Calculated results with some random noise added

bixbyite In2O3, complex of nitrogen in place of one oxygen atom and a fluorine atom at an interstitial site by approximate HSE06 (remark: N_O–F_i(+4) can rearrange into a lower defect; N_O–F_i(+4) may not be converged; N_O–F_i can rearrange into a lower defect; F_i can rearrange into a lower defect) -> binding energy of the +4 complex 1.4 eV
silicon, complex of a Ge atom occupying a Si site and a Na interstitial by approximate HSE06 -> binding energy, neutral complex from neutral partners 0.36 eV
wurtzite GaN, Al_Ga-P_N complex by approximate HSE06 -> binding energy (Fermi level at mid-gap) 0.22 eV
4H-SiC, nearest-neighbor pair of a beryllium atom occupying a silicon site and boron substituting for silicon by approximate HSE06 -> stabilization energy of the pair in B_Si(0) + Be_Si(0) → B_Si–Be_Si(0) 0.27 eV